# Output of a DFT surrogate for materials that may not exist

monoclinic MnHf2O5 [C2/m], (001) face, from the bulk band edges
functional: ML-r2SCAN
valence band maximum below the vacuum level: 5.38 eV

norsethite barium magnesium carbonate [R-3m], (10-14) face, from the bulk band edges
functional: ML-r2SCAN
valence band maximum below the vacuum level: 6.16 eV

orthorhombic AgO3 [Imm2], (130) face, from the bulk band edges
functional: ML-HSE06
valence band maximum below the vacuum level: 7.57 eV

tetragonal SrMgO2 [I41/amd], (001) face, from the bulk band edges
functional: ML-r2SCAN
valence band maximum below the vacuum level: 3.92 eV

Ga(SeO4)F [C2/c], (10-1) surface, from the bulk band edges
functional: ML-r2SCAN
valence band maximum below the vacuum level: 9.70 eV

Cs7SmTe6P2S6 [P21], (110) surface, from the bulk band edges
functional: ML-r2SCAN+rVV10
remark: 4f levels left out
valence band maximum below the vacuum level: 4.17 eV

Pb7In16TiO40 [Fmm2], (310) surface, from the bulk band edges
functional: ML-r2SCAN
valence band maximum below the vacuum level: 6.85 eV

monoclinic BiZnVO5 [P21/c], (010) face, from the bulk band edges
functional: ML-HSE06
valence band maximum below the vacuum level: 8.31 eV

orthorhombic Sn4GeSbI [Fdd2], (131) face, from the bulk band edges
functional: ML-r2SCAN
valence band maximum below the vacuum level: 4.67 eV

rhombohedral vanadium(III) fluoride (VF3) [R-3c], (11-20) face, from the bulk band edges
functional: ML-HSE06
valence band maximum below the vacuum level: 8.44 eV

orthorhombic InC6N9 [Cmcm], (010) face, from the bulk band edges
functional: ML-HSE06
valence band maximum below the vacuum level: 7.78 eV

orthorhombic Sr4In6O13 [Iba2], (100) face, from the bulk band edges
functional: ML-r2SCAN
valence band maximum below the vacuum level: 5.49 eV